Surrogate-model predictions

Nb3Si(100)/TaC(100) | surrogate r²SCAN+rVV10 | separation work 2.89 J/m2